Estimated by a model fitted to DFT

* beta-gallium sesquioxide in C2/m, Cl interstitial defect complexed with Na on the Ga site: surrogate HSE (remark: shallow levels aren't counted) (2+/+) charge transition level below the CBM 3.78 eV
* 4H-SiC in P63mc, Te on Si's site next to vanadium (V, which isn't a vacancy) on Si's site: estimated HSE Eb (positive means attraction) for EF at the CBM 0.47 eV
* m-zirconium(IV) oxide, vacancy on the Zr sublattice complexed with Ga on the Zr site: ML-estimated HSE Eb (positive means attraction) for (Ga_Zr–V_Zr)• from Ga_Zr• + V_Zr× 1.22 eV
* alpha-aluminum(III) oxide in R-3c, W on the Al site complexed with Ba on the Al site: surrogate HSE Eb (positive means attraction) for (Ba_Al–W_Al)′′′ from Ba_Al′ + W_Al′′ -0.35 eV
* m-hafnium(IV) oxide, vacancy on the O sublattice complexed with P on the Hf site: ML-HSE (remark: shallow levels aren't counted) (2-/3-) charge transition level above the VBM 5.04 eV
* alpha-quartz SiO2 in P3221, Zn on Si's site next to interstitial O: ML-HSE Eb (positive means attraction) for (Zn_Si–O_i)′ from Zn_Si′ + O_i× 1.91 eV
* wurtzite gallium mononitride, Fe interstitial defect complexed with Zr on the Ga site: ML-predicted HSE Eb (positive means attraction) for EF at the VBM -1.03 eV
* hafnium zirconate in Pc, F interstitial defect complexed with Ag on the Hf site, compositionally ordered alloy: ML-predicted HSE Eb (positive means attraction) for (Ag_Hf–F_i)′′ from Ag_Hf′ + F_i′ 1.16 eV
* cubic diamond (carbon), substitutional O complexed with substitutional Cu: ML-estimated HSE (remark: shallow levels aren't counted) (-/2-) charge transition level above the VBM 4 eV
* zincblende SiGe in F-43m, F interstitial defect complexed with C on the Ge site, compositionally ordered alloy: ML-estimated HSE Eb (positive means attraction) for (C_Ge–F_i)′ from C_Ge× + F_i′ 0.14 eV
* 2H-aluminium nitride, Fe interstitial defect complexed with Y on the Al site: estimated HSE (remark: shallow levels aren't counted) (0/-) charge transition level above the VBM 5.59 eV
* diamond cubic elemental silicon, substitutional F complexed with substitutional B: surrogate HSE (remark: shallow levels aren't counted) (+/0) charge transition level above the VBM 0.75 eV
* indium gallium zinc oxide in P2/m, N interstitial defect complexed with a K interstitial defect, compositionally ordered alloy: estimated HSE Eb (positive means attraction) for EF at the CBM 0.87 eV
* rutile germanium(IV) oxide in P42/mnm, Cu interstitial defect complexed with N on the O site: ML-predicted HSE (remark: shallow levels aren't counted) (3+/2+) charge transition level above the VBM 0.18 eV
* La2O3 in P-3m1, Pd migration by the interstitial mechanism, hexagonal, charge 0: estimated r²SCAN migration barrier 0.68 eV
* SnO2 in P42/mnm, Fe migration by the interstitial mechanism, rutile, charge 0: ML-HSE migration barrier 0.36 eV